Surrogate-model predictions

Crystal & Theory & Work of separation [J/m²] \\
\hline
tetragonal FePt(001) on top of cubic MgAu(110) & ML-predicted r2SCAN+rVV10 & 3.43 \\
hexagonal Mg(0001) on top of cubic PdSb$_2$(111) & ML-predicted r2SCAN+rVV10 & 2.26 \\